Rough figures, taken from calculations and perturbed at random.

For a defect pair of In on the Ga site and Zr on the Ga site (In$_{\mathrm{Ga}}$–Zr$_{\mathrm{Ga}}$) in β-gallium oxide (C2/m), the approximate DFT-HSE06 binding energy (positive if they attract) (between neutral defects) is -0.4 eV.
Applied to a defect pair of Al on the Ge site and Si on the Ge site (Al$_{\mathrm{Ge}}$–Si$_{\mathrm{Ge}}$) in hexagonal germanium dioxide, approximate DFT-HSE06 gives the binding energy (positive if they attract) (Fermi level at the conduction band's bottom) as 0.21 eV.
Density functional theory with approximate r2SCAN (VASP, relaxed) puts the segregation energy from the bulk for sample 14 of the contact of amorphous Ti$_{0.50}$Si$_{0.50}$ on silicon with Si replaced by Sb at plane 5, site 4 (4 Si neighbours) at -0.07 eV.
The approximate DFT-HSE06 result for the binding energy (positive if they attract) (Fermi level at mid-gap) of Mg on Ga's site next to a vacancy of Ga in beta-Ga2O3 (C2/m) (remark: Mg_Ga–v_Ga(-3) may not be converged; Mg_Ga–v_Ga can rearrange into a lower defect; the host may rearrange around v_Ga(-2); v_Ga can rearrange into a lower defect) is -0.7 eV.
We consider the W host with N solute at T = 400 K, for which the approximate DFT-r2SCAN segregation energy at the deepest site is about -3.34 eV.
The valence offset (film less substrate) obtained with approximate r2SCAN+rVV10 with HSE06 band edges for the MgSe(100) (Fm$\bar{3}$m)/BiOF(001) (P4/nmm) heterointerface is 2.54 eV.
With exchange and correlation described by approximate dielectric-dependent hybrid+SOC, the electron barrier from the first layer into the second for the BaSn$_{0.5}$Ti$_{0.5}$O$_{3}$/Y$_{0.5}$Bi$_{0.5}$ScO$_{3}$ heterojunction, coherently strained to (001)-oriented Y$_{0.5}$Bi$_{0.5}$ScO$_{3}$ (remark: this method failed a lab check: barrier for electrons) is 0.7 eV.
Using approximate DFT-HSE06, we find that the transition level above valence band (+1/-1) for Hf on Si's site next to interstitial Cu in alpha-quartz SiO2 (P3221) (remark: the host may rearrange around Hf_Si–Cu_i(-1)) is about 5.5 eV.
Within the approximate r2SCAN+rVV10 with HSE06 band edges approximation, the conduction offset (film less substrate) for the Ge(100) (Fd$\bar{3}$m)/RuAs$_{2}$(101) (Pnnm) heterointerface takes the value about 0.3 eV.
Within approximate HSE06+SOC, the electron barrier from the first layer into the second for the InAsP (P fraction 0.6875)/InGaP (In fraction 0.875) heterojunction, coherently strained to (110)-oriented InP comes to 0.0 eV.
For In on Si's site next to N on Si's site in diamond cubic Si (Fd-3m) (remark: at or just beyond a band edge in HSE06), the approximate DFT-r2SCAN transition level above valence band (0/-1) is about 0.7 eV.
Modelling the Si$_{0.6875}$Ge$_{0.21875}$Sn$_{0.09375}$/Ge heterojunction, coherently strained to (001)-oriented Si with approximate HSE06+SOC, one finds that the electron barrier from the first layer into the second is 0.29 eV.
Using approximate HSE06+SOC, we find that the hole barrier from the first layer into the second for the CdSSe (Se fraction 0.25)/Zn$_{0.0625}$Mg$_{0.9375}$S$_{0.9375}$Te$_{0.0625}$ heterojunction, coherently strained to (110)-oriented ZnS$_{0.375}$Te$_{0.625}$ is 0.42 eV.
In approximate r2SCAN+rVV10 with HSE06 band edges, the hole barrier associated with the TbMg(110) (Pm$\bar{3}$m)/LaAlO$_{3}$(110) (Pm$\bar{3}$m) interface (remark: this method failed a lab check: a barrier's change between two metals on one substrate; 4f levels left out) is 4.38 eV.
For a defect pair of F on the O site and Y on the Hf site (F$_{\mathrm{O}}$–Y$_{\mathrm{Hf}}$) in HfSiO$_{4}$ (hafnium silicate) (I4$_{1}$/amd), we find the approximate DFT-HSE06 metastable transition level below conduction band (0/-1) to be about 1.04 eV.
